Values estimated by a neural network for real and hypothetical materials

a-Ba₀.₉Ti₀.₁O₂ on top of 1L MoS₂
functional: ML-r²SCAN with hybrid band edges
remark: a learned potential made the glass; this method failed a lab check
conduction-band offset ΔE_c (Ba₀.₉Ti₀.₁O₂ relative to MoS₂): 3.25 eV